Machine-learning estimates, not calculations

[surrogate HSE] monoclinic HfO2 (space group P21/c), Zr on Hf's site next to interstitial Mn (remark: shallow levels aren't counted): charge-state transition level (0/-) referenced to the VBM = 4.39 eV